Estimated by a model fitted to DFT

1. HfO2 (space group Pca21), Sc on Hf's site next to Si on O's site: ML-predicted HSE (remark: shallow levels aren't counted) (+3/+1) charge transition level above the VBM 3.04 eV
2. TiO2 (space group No. 141), diffusion of the P_Ti-V_Ti complex, anatase, triply negative: estimated r²SCAN migration barrier 2.65 eV
3. zinc-blende InP (space group F-43m), Be on In's site next to K on In's site: ML-predicted HSE binding energy for (Be_In–K_In)′ from Be_In′ + K_In× (energy cost of separating the pair) 0.66 eV
4. zinc blende Si0.5Ge0.5 (space group No. 216), indium–manganese defect pair (In_Si–Mn_Ge), an ordered alloy: estimated HSE binding energy for (In_Si–Mn_Ge)′ from In_Si′ + Mn_Ge× (energy cost of separating the pair) 0.32 eV
5. 4H-SiC, aluminum–fluorine defect pair (Al_C–F_C): ML-HSE (remark: shallow levels aren't counted) (+2/+1) charge transition level above the VBM 1.24 eV
6. Si-I, cobalt–nickel defect pair (Co_i–Ni_i): ML-estimated HSE binding energy for neutral defects (energy cost of separating the pair) 0.18 eV
7. zinc blende ZnSe (space group No. 216), iodine–tin defect pair (I_Se–Sn_Zn): ML-HSE binding energy for n-type limit, EF = Ec (energy cost of separating the pair) 0.26 eV
8. wurtzite AlN (space group P63mc), C on N's site next to interstitial Mn: estimated HSE (remark: shallow levels aren't counted) (+1/0) charge transition level above the VBM 2.9 eV
9. hexagonal La2O3, silver–carbon defect pair (Ag_La–C_O): ML-estimated HSE (remark: shallow levels aren't counted) (+4/+2) charge transition level above the VBM 2.66 eV
10. Ge (space group No. 227), Fe_i migration, diamond-cubic, triply positive: ML-predicted r²SCAN migration barrier 0.66 eV
11. GaN (space group No. 186), diffusion of the Nb_Ga-V_Ga complex, wurtzite, singly negative: surrogate r²SCAN migration barrier 2.65 eV
12. α-quartz SiO2, beryllium–nitrogen defect pair (Be_Si–N_O): estimated HSE binding energy for (Be_Si–N_O)′′′ from Be_Si′′ + N_O′ (energy cost of separating the pair) -2.28 eV
13. β-Si3N4, hafnium–carbon defect pair (Hf_Si–C_i): surrogate HSE binding energy for (Hf_Si–C_i)•• from Hf_Si× + C_i•• (energy cost of separating the pair) 0.62 eV
14. CuAu-I ordered In0.5Ga0.5As (space group No. 115), sulfur–nickel defect pair (S_As–Ni_i), an ordered alloy: ML-HSE binding energy for (S_As–Ni_i)• from S_As• + Ni_i× (energy cost of separating the pair) 0.09 eV
15. HfZrO4 (space group Pc), interstitial C next to interstitial H, an ordered alloy: estimated HSE binding energy for neutral defects (energy cost of separating the pair) 2.33 eV
16. corundum (Al2O3), silicon–copper defect pair (Si_Al–Cu_i): ML-predicted HSE binding energy for (Si_Al–Cu_i)′′ from Si_Al′ + Cu_i′ (energy cost of separating the pair) 2.17 eV